amorphous Te$_{81}$Se$_{16}$Ge$_{3}$ | ML-r²SCAN+rVV10 (remark: a learned potential made the glass) | modulus of elasticity in tension: 18 GPa
amorphous Si36In9Ge8Te47 | ML-r2SCAN meta-GGA (remark: a learned potential made the glass) | ε$_{s}$: 16
Al$_{0.5625}$Ga$_{0.4375}$As$_{0.0625}$Sb$_{0.9375}$/In$_{0.125}$Ga$_{0.875}$As heterojunction, pseudomorphic on GaSb(110) | ML-HSE06 with spin–orbit coupling (remark: this method failed a lab check) | ΔE$_{v}$ (first layer relative to the second layer): 0.1 eV
triclinic CdLi$_{3}$O$_{5}$Sb in #2 | ML-r2SCAN meta-GGA | modulus of rigidity (G): 52 GPa
W(100)/monolayer WSe$_{2}$ | ML-r²SCAN+rVV10 | energy per unit area to separate the interface into unrelaxed slabs: 1.6 J/m²
monoclinic Au$_{3}$Cu$_{3}$Pd$_{2}$ in #8 | ML-r2SCAN meta-GGA | bulk elastic modulus: 164 GPa
triclinic Al$_{2}$BiBr$_{2}$In in #2 | ML-r²SCAN+rVV10 | modulus of rigidity (G): 8 GPa
orthorhombic Mo$_{2}$Si$_{6}$Ti in #21 | ML-r2SCAN meta-GGA | enthalpy of formation: -0.5 eV/atom
triclinic BaZn(OH)$_{4}$·H$_{2}$O in #2 | ML-HSE06 hybrid DFT | electronic contribution to the dielectric constant: 2.5
LuSi/InGaP$_{2}$(110) | ML-r²SCAN with HSE06 band edges (remark: this method failed a lab check) | electron Schottky barrier: 0.7 eV
orthorhombic Al$_{24}$Ca$_{2}$Ga$_{16}$Sc$_{15}$Y$_{3}$ in #74, (011) facet | ML-RPBE | DFT (RPBE) adsorption energy for S*: -2.4 eV
orthorhombic AlLa$_{3}$O$_{6}$ in #36 | ML-r²SCAN+rVV10 | static dielectric constant: 17
I4$_{1}$/a SrWO$_{4}$(001) deposited on Pm$\bar{3}$m BaTiO$_{3}$(110), fit 2 | ML-r²SCAN+rVV10 (remark: this method failed a lab check) | work of separation W$_{sep}$: 1.1 J/m²
Sr$_{0.5}$Pb$_{0.5}$TiO$_{3}$/NaSbO$_{3}$ heterojunction, pseudomorphic on Ca$_{0.5}$Pb$_{0.5}$Zr$_{0.5}$Ge$_{0.5}$O$_{3}$(001) | an ML model of a dielectric-dependent hybrid with spin–orbit coupling (remark: this method failed a lab check) | ΔE$_{c}$ (second layer relative to the first layer): -1.3 eV
triclinic ordered K$_{0.6}$Rb$_{0.4}$MnSnF$_{5}$ in #1 | ML-r²SCAN+U | electron effective mass m*: 1.7 m_e
Ni(001) on LaOBr(001) (matlockite structure) | ML-r²SCAN+rVV10 with HSE06 band edges | electron Schottky barrier: 1.4 eV